Machine-learning estimates, not calculations

formula	symmetry	case	theory	result
α-Al2O3	R-3c	Sn substituting for Al and Y on the Al sublattice on neighbouring sites	ML-predicted HSE06	defect-pair binding energy for Sn_Al(+1) + Y_Al(0) → Sn_Al–Y_Al(+1) 0.12 eV
m-HfO2	-	Cd at a site normally held by Hf immediately neighbouring Nb on the Hf sublattice	ML-estimated HSE06	energy gain upon Cd_Hf(0) + Nb_Hf(+1) → Cd_Hf–Nb_Hf(+1) 0.23 eV
4H-SiC	-	nearest-neighbour pair of Cl substituting for C and In occupying one Si site	estimated HSE06	binding energy (attraction positive) for Cl_C(0) + In_Si(-1) → Cl_C–In_Si(-1) 0.89 eV
h-BN	P63/mmc	missing B atom beside La substituting for B	estimated HSE06	complex binding energy with E_F at mid-gap 3.22 eV